* monoclinic NiPdSi2 (space group P21/m, no. 11): ML-DFT (r2SCAN) bulk modulus 171 GPa